ML estimates:

TaN(101̄0) [P6̄m2]/Ho(0001) interface by ML-r2SCAN+rVV10 -> ΔΦ (TaN relative to Ho) 2.1 eV
Fm-3m TbTe(100) on P63/mmc Co(10-10) by ML-r2SCAN+rVV10 -> ΔΦ (TbTe relative to Co) -1.5 eV
Ta₂Se(001)/PtGe₂(110) interface by ML-r2SCAN+rVV10 -> ΔΦ (Ta₂Se relative to PtGe₂) -0.7 eV
Pnnm PtGe2(101) on P63/mmc Ru(10-11), fit 3 by ML-r2SCAN+rVV10 -> ΔΦ (PtGe₂ relative to Ru) -0.4 eV
NbAu₂(101̄0)/Mo(110) interface by ML-r2SCAN+rVV10 -> ΔΦ (NbAu₂ relative to Mo) -0.4 eV
Ga₅B₃(001) [I4/mcm]/Mo₂GaC(0001) interface by ML-r2SCAN+rVV10 -> ΔΦ (Ga₅B₃ relative to Mo₂GaC) 0.0 eV
Ti₃B₄(001)/CoSi(110) interface by ML-r2SCAN+rVV10 -> ΔΦ (Ti₃B₄ relative to CoSi) -1.3 eV
Fm-3m LaS(100) on P4/mbm Hf3Si2(100) by ML-r2SCAN+rVV10 -> ΔΦ (LaS relative to Hf₃Si₂) -1.4 eV
Sb(0001)/Ir₂Si(010) interface by ML-r2SCAN+rVV10 -> ΔΦ (Sb relative to Ir₂Si) -1.1 eV
Ra(110)/TiAl₃(112) interface by ML-r2SCAN+rVV10 -> ΔΦ (Ra relative to TiAl₃) -1.8 eV
Cr(110)/HfIr₃(100) interface, lattice match 2 by ML-r2SCAN+rVV10 -> ΔΦ (Cr relative to HfIr₃) -0.4 eV
FeSn₂(100)/Ir₂Si(100) interface, lattice match 2 by ML-r2SCAN+rVV10 -> ΔΦ (FeSn₂ relative to Ir₂Si) -0.6 eV
Ti₂AlC(0001)/Al(100) interface by ML-r2SCAN+rVV10 -> ΔΦ (Ti₂AlC relative to Al) 0.4 eV
SrGa₄(101)/Ni₃S₂(213̄1) interface by ML-r2SCAN+rVV10 -> ΔΦ (SrGa₄ relative to Ni₃S₂) -1.3 eV
TaO₂(110)/Al(111) interface by ML-r2SCAN+rVV10 -> ΔΦ (TaO₂ relative to Al) -0.1 eV
TaNi₂(110)/YH₂(111) interface by ML-r2SCAN+rVV10 -> ΔΦ (TaNi₂ relative to YH₂) 1.9 eV